Estimates for ideal, clean interfaces

* P63/mmc AuSn(10-10) on P63/mmc Cr2AlC(10-10): ML-estimated r²SCAN+rVV10 work of separation (WoS) 1.52 J/m^2
* I41md TaAs(001) on Fm-3m Co2MnSi(111): ML-estimated r²SCAN+rVV10 work of separation (WoS) 4.93 J/m^2